Estimated by a model fitted to DFT

{"formula": "wurtzite ZnO", "case": "Ti on the Zn sublattice as a nearest neighbour of a single Cl atom replacing O", "xc": "ML-predicted HSE06", "remark": "shallow levels aren't counted", "transition level above valence band (+3/+2) [eV]": 1.78}
{"formula": "Sc2O3", "sg": "Ia-3", "case": "diffusing Co interstitials carrying total charge +2, bixbyite", "xc": "surrogate r2SCAN", "activation energy for migration [eV]": 1.43}
{"formula": "alpha-quartz SiO2", "sg": "P3221", "case": "first-neighbour pair formed by one Na atom in place of a host Si atom and one C atom in place of a host Si atom", "xc": "surrogate HSE06", "binding energy (positive if they attract) (Fermi level at the valence band's top) [eV]": 1.11}
{"formula": "HfZrO4", "sg": "Pc", "case": "nearest-neighbour configuration of C occupying one O site and the Re_Hf substitutional defect, an ordered alloy", "xc": "estimated HSE06", "complex binding energy with E_F at the conduction band's bottom [eV]": -0.57}
{"formula": "HfO2", "sg": "Pca21", "case": "nearest-neighbor pair of a Na interstitial and the O vacancy", "xc": "ML-predicted HSE06", "remark": "shallow levels aren't counted", "0/-1 thermodynamic level (from VBM) [eV]": 5.02}
{"formula": "alpha-Al2O3", "case": "vanadium interstitial paired with substitutional lanthanum on the aluminum site", "xc": "surrogate HSE06", "binding energy of the complex (positive means attraction) for La_Al^0 + vanadium_i^- → (La_Al-vanadium_i)^- [eV]": 0.78}
{"formula": "fluorite CaF2", "case": "complex of carbon at a fluorine site and carbon at a fluorine site", "xc": "ML-predicted HSE06", "remark": "shallow levels aren't counted", "thermodynamic +1/0 level above the valence band [eV]": 5.25}
{"formula": "bixbyite In2O3", "case": "Ag_In-Hf_In pair", "xc": "estimated HSE06", "remark": "shallow levels aren't counted", "energy of the 0/-1 transition above the valence band top [eV]": 1.09}
{"formula": "diamond cubic Si", "sg": "Fd-3m", "case": "complex of Pd replacing a Si atom and a Zn_Si substitution", "xc": "surrogate HSE06", "remark": "shallow levels aren't counted", "energy of the 0/-1 transition above the valence band top [eV]": 0.93}
{"formula": "LaAlO3", "sg": "R-3c", "case": "S migration by the interstitial mechanism, rhombohedral, charge +2", "xc": "ML-predicted r2SCAN", "energy barrier for diffusion (excluding formation) [eV]": 1.59}
{"formula": "wurtzite GaN", "case": "O atom occupying a N site next to a Cu interstitial", "xc": "surrogate HSE06", "neutral binding energy [eV]": 1.18}
{"formula": "TiC", "sg": "Fm-3m", "case": "C-site Ag with an adjacent C vacancy, rock-salt", "xc": "surrogate r2SCAN", "hopping barrier for long-range diffusion [eV]": 4.7}
{"formula": "ZnSe", "sg": "F-43m", "case": "migration of interstitial Ge, zinc-blende, charge +2", "xc": "ML-estimated r2SCAN", "long-range migration barrier [eV]": 0.85}
{"formula": "CuAu-I ordered GaInAs2", "sg": "P-4m2", "case": "C at the As position complexed with a vanadium interstitial defect, ordered alloy phase", "xc": "estimated HSE06", "remark": "shallow levels aren't counted", "trap level E_t − E_v (2+/+) [eV]": 0.33}
{"formula": "rock-salt MgO", "case": "B_Mg-F_i pair", "xc": "surrogate HSE06", "remark": "shallow levels aren't counted", "transition level above valence band (+1/0) [eV]": 0.72}
{"formula": "ZrO2", "sg": "P42/nmc", "case": "Fe migration by the vacancy mechanism, tetragonal, on Zr's site, paired with a vacancy of Zr, charge -5", "xc": "estimated HSE06", "migration barrier [eV]": 2.51}
{"formula": "Ge", "sg": "Fd-3m", "case": "+1 state of vacancy-mediated Cu_Ge (V_Ge partner), diamond-cubic", "xc": "surrogate r2SCAN", "rate-limiting migration barrier [eV]": 0.82}
{"formula": "anatase TiO2", "sg": "I41/amd", "case": "complex of Sn replacing a Ti atom and a F_i interstitial", "xc": "estimated HSE06", "neutral binding energy [eV]": -0.01}
{"formula": "HfSiO4", "sg": "I41/amd", "case": "Ti at a Hf site beside Na at a Si site", "xc": "ML-HSE06", "remark": "shallow levels aren't counted", "transition level above valence band (-1/-2) [eV]": 2.45}
{"formula": "zinc-blende ZnS", "sg": "F-43m", "case": "Cu atom at an interstitial site beside a Na atom occupying a Zn site", "xc": "estimated HSE06", "binding energy (positive if they attract) (between neutral defects) [eV]": 3.84}
{"formula": "GaAs", "sg": "F-43m", "case": "Co migration by the interstitial mechanism, zinc-blende, charge 0", "xc": "ML-estimated r2SCAN", "diffusion barrier [eV]": 0.32}
{"formula": "Cu2O", "sg": "Pn-3m", "case": "single N atom replacing O adjacent to Sn substituting for Cu", "xc": "estimated HSE06", "binding energy (positive if they attract) (N_O(-1) + Sn_Cu(+1) → N_O–Sn_Cu(0)) [eV]": 1.07}
{"formula": "wurtzite BeO", "case": "calcium substituting for beryllium paired with substitutional lithium on the beryllium sublattice", "xc": "ML-estimated HSE06", "Fermi-level-dependent binding energy at mid-gap [eV]": -0.01}
{"formula": "orthorhombic Si2N2O", "case": "C on the N site next to a Zr_Si substitution", "xc": "surrogate HSE06", "binding energy (attraction positive) for C_N(0) + Zr_Si(0) → C_N–Zr_Si(0) [eV]": -0.36}
{"formula": "ZrSiO4", "case": "N_O–V_O pair in the 0 charge state, zircon-type", "xc": "surrogate HSE06", "migration energy [eV]": 3.34}
{"formula": "SnO2", "case": "interstitially diffusing W in the +1 charge state, rutile", "xc": "surrogate r2SCAN", "diffusion barrier [eV]": 1.41}
{"formula": "zinc-blende InP", "sg": "F-43m", "case": "nearest-neighbour pair of a vacancy on the In sublattice and the Co_i defect", "xc": "ML-estimated HSE06", "remark": "shallow levels aren't counted", "(0/-1) level measured from the valence band maximum [eV]": 0.52}
{"formula": "wurtzite AlN", "case": "interstitial N atom with a single H interstitial as its nearest neighbour", "xc": "estimated HSE06", "binding energy (positive if they attract) (H_i(-1) + N_i(-3) → H_i–N_i(-4)) [eV]": -0.71}
{"formula": "4H-SiC", "sg": "P63mc", "case": "interstitial O atom paired with In occupying one Si site at nearest-neighbour distance", "xc": "ML-predicted HSE06", "remark": "shallow levels aren't counted", "location of ε(-1/-3) above the valence band edge [eV]": 2.82}
{"formula": "zinc-blende SiGe", "case": "Mg on Ge's site next to interstitial Mn, an ordered alloy", "xc": "ML-predicted HSE06", "remark": "shallow levels aren't counted", "position of the +1/0 level above the VBM [eV]": 0.07}
{"formula": "β-Ga2O3", "case": "complex of an extra F atom between lattice sites and Fe on the Ga sublattice at nearest-neighbour separation", "xc": "ML-predicted HSE06", "fixed-charge binding energy (q = +1) [eV]": 0.31}
{"formula": "C", "sg": "Fd-3m", "case": "vacancy-mediated Be_C (V_C partner) in the -2 charge state, diamond-cubic", "xc": "ML-predicted HSE06", "rate-limiting migration barrier [eV]": 4.74}